Properties predicted by machine learning for known or invented materials.

Calculations on a (1 1 0)-oriented surface of defect spinel Zn<sub>2</sub>Ti<sub>3</sub>O<sub>8</sub> with ML-DFT-r2SCAN yield an ionization potential of 7.69 eV.

Calculations on a (11-20)-oriented surface of rhombohedral Fe<sub>3</sub>AsO<sub>6</sub> (space group #148) with ML-DFT-r2SCAN yield an ionization potential of 5.31 eV.

Calculations on a (1 1 0)-oriented surface of tetragonal KNaPrNbO<sub>5</sub> (space group #129) with ML-DFT-r2SCAN (remark: 4f levels left out) yield an ionization potential of 4.71 eV.

Calculations on a (11-20)-oriented surface of rhombohedral ordered Zn<sub>0.8</sub>Cd<sub>0.2</sub>S (space group #160) with ML-DFT-r2SCAN yield an ionization potential of 6.25 eV.